{"formula": "VTi2Ba3O9", "sg": "C2/m, monoclinic", "xc": "ML-r2SCAN+U shifted to the HSE06 gap", "predicted onset above band gap [eV]": 1.062}
{"formula": "Pu3MgRb2O12", "sg": "R-3m, rhombohedral", "xc": "ML-r2SCAN shifted to the HSE06 gap", "predicted onset above band gap [eV]": 0.072}
{"formula": "SnCr2K2O6", "sg": "C2/m, monoclinic", "xc": "ML-r2SCAN+U shifted to the HSE06 gap", "predicted onset above band gap [eV]": 0.178}
{"formula": "Co3Sb2O4Br4", "sg": "Cmce, orthorhombic", "xc": "ML-r2SCAN+U+rVV10 shifted to the HSE06 gap", "predicted onset above band gap [eV]": 0.169}
{"formula": "LaSiO2P", "sg": "Cmcm, orthorhombic", "xc": "ML-r2SCAN shifted to the HSE06 gap", "predicted onset above band gap [eV]": 0.297}
{"formula": "Pd5Hf6O15", "sg": "C2, monoclinic", "xc": "ML-r2SCAN shifted to the HSE06 gap", "predicted onset above band gap [eV]": 0.117}
{"formula": "ScW2O6", "sg": "P21", "xc": "ML-r2SCAN+U shifted to the HSE06 gap", "predicted onset above band gap [eV]": 0.198}
{"formula": "Zr16H20FeN14S2", "sg": "P-1, triclinic", "xc": "ML-r2SCAN+rVV10 shifted to the HSE06 gap", "predicted onset above band gap [eV]": 0.322}
{"formula": "Na2CsGe2Br7", "sg": "Imm2, orthorhombic", "xc": "ML-r2SCAN+rVV10 shifted to the HSE06 gap", "predicted onset above band gap [eV]": 0.000}
{"formula": "Pb2Cu3O14N2Cr2", "sg": "Cmc21, orthorhombic", "xc": "ML-r2SCAN+rVV10 shifted to the HSE06 gap", "predicted onset above band gap [eV]": 0.125}
{"formula": "Hf2P2O12Mo", "sg": "Cc, monoclinic", "xc": "ML-r2SCAN shifted to the HSE06 gap", "predicted onset above band gap [eV]": 0.102}
{"formula": "AgZnRhF6", "sg": "P-31c", "xc": "ML-r2SCAN shifted to the HSE06 gap", "predicted onset above band gap [eV]": 0.053}
{"formula": "MnSrKH4", "sg": "P21/m, monoclinic", "xc": "ML-r2SCAN shifted to the HSE06 gap", "predicted onset above band gap [eV]": 0.097}
{"formula": "BiScRb2S4", "sg": "P2/m, monoclinic", "xc": "ML-r2SCAN+rVV10 shifted to the HSE06 gap", "predicted onset above band gap [eV]": 0.554}
{"formula": "C13H18INO2", "sg": "P-1, triclinic", "xc": "ML-r2SCAN+rVV10 shifted to the HSE06 gap", "predicted onset above band gap [eV]": 0.051}
{"formula": "Ag2NaCsBr4", "sg": "I222, orthorhombic", "xc": "ML-r2SCAN+rVV10 shifted to the HSE06 gap", "predicted onset above band gap [eV]": 1.150}
{"formula": "CdZnSr4Se6", "sg": "Pnma, orthorhombic", "xc": "ML-r2SCAN shifted to the HSE06 gap", "predicted onset above band gap [eV]": 0.139}
{"formula": "Na2AgBi", "sg": "Ima2", "xc": "ML-r2SCAN shifted to the HSE06 gap + SOC", "predicted onset above band gap [eV]": 0.231}
{"formula": "Zn3TeO6", "sg": "R-3, rhombohedral", "xc": "ML-r2SCAN shifted to the HSE06 gap", "predicted onset above band gap [eV]": 0.796}
{"formula": "K6Te2IrF18", "sg": "Cm, monoclinic", "xc": "ML-r2SCAN+rVV10 shifted to the HSE06 gap", "predicted onset above band gap [eV]": 0.594}
{"formula": "CdGaPS", "sg": "Cc", "xc": "ML-r2SCAN shifted to the HSE06 gap", "predicted onset above band gap [eV]": 0.088}
{"formula": "BiCs2ClBr6", "sg": "P1, triclinic", "xc": "ML-r2SCAN+rVV10 shifted to the HSE06 gap", "predicted onset above band gap [eV]": 0.152}
{"formula": "YbSbO2Se", "sg": "Cmcm, orthorhombic", "xc": "ML-r2SCAN shifted to the HSE06 gap", "predicted onset above band gap [eV]": 0.096}
{"formula": "CoZn3Sr8Ge8O28", "sg": "P-1, triclinic", "xc": "ML-r2SCAN+U shifted to the HSE06 gap", "predicted onset above band gap [eV]": 1.343}